Task: estimate the ML-DFT (r2SCAN) result for tetragonal intermetallic La3Mg2Pt (No. 123).
Answer: shear modulus G 18.8 GPa